Surrogate-model predictions

We ran ML-HSE06 on Al on the Si sublattice with the W_Hf substitutional defect as its nearest neighbour in hafnon (HfSiO4) (remark: shallow levels aren't counted) and found that its -3/-4 ionization level above the VBM is 6.79 eV.

We ran ML-predicted HSE06 on the nearest-neighbour configuration of an interstitial Be atom and the Ga interstitial in wurtzite GaN (remark: shallow levels aren't counted) and found that its +5/+3 charge-state transition energy above the VBM is 1.27 eV.

When Mg substituting for Ga immediately neighbouring a single Cr interstitial in monoclinic Ga2O3 is calculated with ML-predicted HSE06 (remark: shallow levels aren't counted), the ε(+1/0) − E_V is 3.31 eV.

When a nearest-neighbor pair of Sc on the Ga site and Ba on the Zn site in InGaZnO4 (space group P2/m) (an ordered alloy) is calculated with ML-HSE06 (remark: shallow levels aren't counted), the transition level for +1/0 relative to the VBM is 0.5 eV.

We ran ML-estimated HSE06 on Ti on the Hf sublattice immediately neighbouring P substituting for Hf in monoclinic HfO2 (remark: shallow levels aren't counted) and found that its transition level above valence band (+2/+1) is 0.41 eV.

When the nearest-neighbour configuration of substitutional Ti on the Al site and the Fe-on-Al substitution in alpha-Al2O3 is calculated with ML-predicted HSE06 (remark: shallow levels aren't counted), the transition level above valence band (+2/+1) is 0.69 eV.

We ran ML-predicted HSE06 on the Ca_Si-V_Si pair in beta-Si3N4 (space group P63/m) (remark: shallow levels aren't counted) and found that its transition level for 0/-1 relative to the VBM is 1.74 eV.

We ran surrogate HSE06 on a complex of F substituting for O and Zr replacing a Zn atom in wurtzite ZnO (space group P63mc) (remark: shallow levels aren't counted) and found that its transition level for +3/+1 relative to the VBM is 2.31 eV.

We ran estimated HSE06 on the O_P-Cr_i complex in zinc-blende GaP (remark: shallow levels aren't counted) and found that its thermodynamic +1/0 level above the valence band is 1.15 eV.

We ran estimated HSE06 on B occupying one C site immediately neighbouring Fe occupying one C site in diamond (remark: shallow levels aren't counted) and found that its -1/-2 thermodynamic level (from VBM) is 5.06 eV.

When Zr on Sn's site next to a vacancy of O in rutile SnO2 (space group P42/mnm) is calculated with surrogate HSE06 (remark: shallow levels aren't counted), the energy of the +2/+1 transition above the valence band top is 2.56 eV.

When Be on Mo's site next to W on Mo's site in bulk 2H-MoS2 is calculated with estimated HSE06 (remark: shallow levels aren't counted), the transition level above valence band (0/-1) is 0.25 eV.

When a defect pair of interstitial Si and a vanadium atom occupying a Si lattice site in 4H-SiC (space group #186) is calculated with estimated hybrid DFT (HSE06) (remark: shallow levels aren't counted), the (3+/2+) CTL above the VBM is 0.24 eV.

When one P atom in place of a host Ca atom immediately neighbouring K occupying one Ca site in α-CaF2 is calculated with surrogate HSE06 (remark: shallow levels aren't counted), the transition level for +2/0 relative to the VBM is 3.68 eV.

We ran estimated HSE06 on Hf substituting for In paired with substitutional Cd on the In site at nearest-neighbour distance in c-In2O3 (remark: shallow levels aren't counted) and found that its thermodynamic +1/0 level above the valence band is 0.41 eV.

We ran ML-estimated HSE06 on a nearest-neighbor pair of a F atom at an interstitial site and a Co interstitial in diamond cubic Si (space group Fd-3m) (remark: shallow levels aren't counted) and found that its (+2/0) level measured from the valence band maximum is 0.26 eV.

We ran ML-HSE06 on Ge substituting for Zr next to substitutional Sb on the Zr sublattice in HfZrO4 (space group Pc) (an ordered alloy) (remark: shallow levels aren't counted) and found that its transition level above valence band (+1/-1) is 3.92 eV.

When the Ag_Zr-Mo_Si complex in zircon, ZrSiO4 is calculated with estimated HSE06 (remark: shallow levels aren't counted), the +2/+1 ionization level above the VBM is 0.1 eV.

When the Si_Ge-Y_Ge complex in quartz-type GeO2 is calculated with estimated HSE06 (remark: shallow levels aren't counted), the transition level above valence band (0/-1) is 1.95 eV.

When the complex formed by a vanadium interstitial defect and a C interstitial defect in bixbyite Sc₂O₃ is calculated with ML-estimated HSE06 hybrid DFT (remark: shallow levels aren't counted), the (+6/+7) defect level above the top of the valence band is 1.61 eV.

We ran ML-estimated HSE06 on the first-neighbour pair formed by the Te-on-O substitution and Mg at a site normally held by La in hexagonal La2O3 (remark: shallow levels aren't counted) and found that its ε(+3/+1) − E_V is 1.49 eV.

When a complex of Ni at a Zr site and Ti substituting for Zr in monoclinic ZrO2 is calculated with ML-estimated HSE06 (remark: shallow levels aren't counted), the -3/-4 charge-state transition energy above the VBM is 5.11 eV.

We ran ML-predicted HSE06 on a complex of a C_W substitution and an O_i interstitial in bulk 2H-WSe2 (remark: shallow levels aren't counted) and found that its -1/-2 thermodynamic level (from VBM) is 1.08 eV.

We ran ML-HSE06 on substitutional C on the O site with one Ge atom in place of a host Y atom as its nearest neighbour in cubic Y2O3 (space group Ia-3) (remark: shallow levels aren't counted) and found that its 0/-1 ionization level above the VBM is 3.54 eV.